Machine-learning estimates, not calculations

[ML-predicted r2SCAN+rVV10] Fm-3m ZrN(100) on I4/mcm W2B(101): work of interfacial separation = 3.29 J/m^2
[ML-predicted r2SCAN+rVV10] I41/amd YSi2(001) on Fm-3m KCl(100) (remark: this method failed a lab check: work of separation): work of interfacial separation = 0.27 J/m^2
[ML-predicted r2SCAN+rVV10] hexagonal Co(10-10) on top of V₂B₃(111): work of interfacial separation = 3.95 J/m^2
[ML-predicted r2SCAN+rVV10] HfSi(110) on top of Sr₂Si(001) (remark: this method failed a lab check: work of separation): work of interfacial separation = 1.79 J/m^2
[ML-predicted r2SCAN+rVV10] P-3m1 MgBe2N2(10-11) on Fm-3m Tl2PtCl6(111): work of interfacial separation = 0.67 J/m^2
[ML-predicted r2SCAN+rVV10] Pd(111) on SnO2-ended BaSnO3(001) (cubic perovskite structure) (remark: this method failed a lab check: a work of adhesion's change between two substrates): work of separation (WoS) = 1.87 J/m^2
[ML-predicted r2SCAN+rVV10] Ni₃Sn₄(001) on top of LaZn(100): work of interfacial separation = 2.32 J/m^2
[ML-predicted r2SCAN+rVV10] Pm-3m HoRh(110) on Pm-3m K3AuO(110) (remark: this method failed a lab check: work of separation): work of interfacial separation = 0.88 J/m^2
[ML-predicted r2SCAN+rVV10] NbP(101) on top of β-Co(100): work of interfacial separation = 3.97 J/m^2
[ML-predicted r2SCAN+rVV10] Pm-3m NbIr3(110) on P-3m1 CaCd2As2(0001) (remark: this method failed a lab check: work of separation): work of interfacial separation = 2.87 J/m^2
[ML-predicted r2SCAN+rVV10] Ca₂Si(001) on top of K₂S₃(100): work of interfacial separation = 1.22 J/m^2
[ML-predicted r2SCAN+rVV10] ScGe(010) on top of Ti₅Si₃(10-11): work of interfacial separation = 2.69 J/m^2
[ML-predicted r2SCAN+rVV10] ZrN(100) on top of Hf₂Ge(101): work of interfacial separation = 2.5 J/m^2
[ML-predicted r2SCAN+rVV10] Ti₂AlN(0001) on top of CoB(110): work of interfacial separation = 5.31 J/m^2
[ML-predicted r2SCAN+rVV10] YZn(110) on top of Li₂S(111) (remark: this method failed a lab check: work of separation): work of interfacial separation = 0.81 J/m^2
[ML-predicted r2SCAN+rVV10] V(110) on top of PdP₂O₆(210) (remark: this method failed a lab check: work of separation): work of interfacial separation = 3.35 J/m^2
[ML-predicted r2SCAN+rVV10] Al(001)/Mo-terminated CuAl2-type Mo₂B(001) interface (remark: this method has passed no lab check, and failed one on pairs that react): work of separation (WoS) = 4.21 J/m^2
[ML-predicted r2SCAN+rVV10] Hf₃Al₃C₅(0001) on top of YB₂(10-11): work of interfacial separation = 2.39 J/m^2
[ML-predicted r2SCAN+rVV10] Fm-3m NdTe(100) on P63/mmc Mg(0001): work of interfacial separation = 0.83 J/m^2
[ML-predicted r2SCAN+rVV10] CuAu(001) on top of Pt₂Si(112): work of interfacial separation = 3.25 J/m^2
[ML-predicted r2SCAN+rVV10] Ti₂AlN(10-10) on top of Co₂Si(101): work of interfacial separation = 2.73 J/m^2
[ML-predicted r2SCAN+rVV10] ZnSnSb₂(110) on top of FeSi(110): work of interfacial separation = 2.01 J/m^2
[ML-predicted r2SCAN+rVV10] TaAs(101) on top of Hf₅Ge₃(10-11): work of interfacial separation = 3.02 J/m^2
[ML-predicted r2SCAN+rVV10] I4/mmm Y2BiO2(001) on Fm-3m Pd(110): work of interfacial separation = 3.62 J/m^2
[ML-predicted r2SCAN+rVV10] orthorhombic perovskite BaTiO₃(010) on top of ZnGa₂O₄(110): work of interfacial separation = 2.47 J/m^2
[ML-predicted r2SCAN+rVV10] RbAlF₄(100) on top of Cs₂HgO₂(110): work of interfacial separation = 0.41 J/m^2
[ML-predicted r2SCAN+rVV10] Ba₂PbO₄(112) on top of rhombohedral InSe(0001): work of interfacial separation = 0.28 J/m^2
[ML-predicted r2SCAN+rVV10] Fm-3m YB12(100) on Fm-3m Ca(100): work of interfacial separation = 2.62 J/m^2
[ML-predicted r2SCAN+rVV10] P-3m1 Ta2C(01-11) on Pm-3m KZnF3(110) (remark: this method failed a lab check: work of separation): work of interfacial separation = 1.3 J/m^2
[ML-predicted r2SCAN+rVV10] Rh(110) on top of Zr₅Te₄(100): work of interfacial separation = 3.48 J/m^2
[ML-predicted r2SCAN+rVV10] KMgF₃(100) on top of CeO₂(111): work of interfacial separation = 0.58 J/m^2
[ML-predicted r2SCAN+rVV10] LuPO₄(110) on top of Ba₃V₂O₈(0001): work of interfacial separation = 0.75 J/m^2